Machine-learning estimates, not calculations

Fm-3m TiC(100)/P63/mmc PtSb(10-10) interface | ML-r2SCAN+rVV10 | work per unit area to separate the interface into two free surfaces: 0.95 J m-2